In place of calculations or measurements, all entries below give a machine-learned model's estimate of what the named method would yield. Some random noise has been added.

Applied to Bi on a host lattice site at the boundary between Si(110) and a film of V3Si (remark: an idealized interface), ML-predicted r2SCAN gives the interface segregation energy (lowest-energy interface site minus semiconductor bulk site) as -1.9 eV.
We consider the Al-on-Si substitution at the interface of VSi2 (CrSi2 type) on Si(110) (remark: an idealized interface), for which the ML-predicted r2SCAN best-site segregation energy is -1.35 eV.
For reference, the ML-predicted r2SCAN interface segregation energy (lowest-energy interface site minus semiconductor bulk site) for substitutional Te on the Si site at the interface of Si(001) with an overlayer of ScGa2 (remark: an idealized interface) is -1.5 eV.
The ML-predicted HSE06 value of the binding energy (neutral pair relative to its separate neutral parts, positive if bound) for vanadium substituting for Si immediately neighbouring an interstitial Zr atom in SiGe, ordered as zinc blende (the real alloy is random) is 1.9 eV.
The ML-predicted r2SCAN+rVV10 functional places the relaxed work of separation for an overlayer of Ru(0001) on rock salt-type ZrC(110) with a sheet density of 1.3e15 C atoms per cm² at the buried interface (remark: this method has passed no lab check, and failed one on pairs that react) at about 3.70 J/m².
At the ML-predicted r2SCAN level, the segregation energy (best interface site versus semiconductor bulk, negative values favour pile-up) for interstitial Mo at the Ni2Si (Co2Si type)/SiGe(001) interface (remark: an idealized interface) is -2.2 eV.
With the ML-predicted r2SCAN+rVV10 functional, the relaxed separation work for a layer of Bi(0001) on a substrate of NiSi(210) (MnP structure) with 7.9e14 atoms/cm² of N sandwiched between them (remark: this method has passed no lab check, and failed one on pairs that react) works out to 0.94 J/m².
The ML-predicted HSE06 pair binding strength (energy by which the neutral pair lies below its separate neutral constituents) for Zr at a site normally held by Ge immediately neighbouring the Ag-on-Ge substitution in germanium is 1.0 eV.
Our ML-predicted HSE06 estimate of the binding energy (separated minus paired, all defects neutral) for the nearest-neighbour pair of one Sb atom in place of a host O atom and the Ge-on-N substitution in orthorhombic Si2N2O is about 1.9 eV.
When a defect pair in cubic BN with an interstitial Sc atom next to Sb on the N sublattice (remark: all defects neutral) is treated with ML-predicted HSE06, the defect-defect binding energy is about 1.6 eV.
Q: What is the ML-predicted HSE06 defect binding energy (pair and separate parts all uncharged, positive means bound) for the nearest-neighbour pair of substitutional Bi on the W site and the N interstitial in bulk 2H-WS2? A: 0.51 eV.
ML-predicted r2SCAN+rVV10 | the interface between Cu(111) and orthorhombic perovskite-type LaGaO3(100) containing 1.3e15 S atoms per square centimetre (remark: this method failed a lab check: a work of adhesion's change between two substrates) | interfacial work of separation | 0.3 J/m²
The ML-predicted r2SCAN value of the interfacial segregation energy (energy at the preferred interface site, taking the semiconductor interior as zero) for the Sn_Si substitutional defect at the buried interface of LaPd3 (relaxed from COD 1523422)-covered Si(001) (remark: an idealized interface) is -0.6 eV.
